# Neural-network predictions for known or invented materials (not simulated directly)

crystal, space group, system, functional, remark, transition level ε(0/−) measured from the VBM [eV]
KPaVO₅, C2/c, Y at the Pa position, ML-PBE0, further charges may be stable, 1.00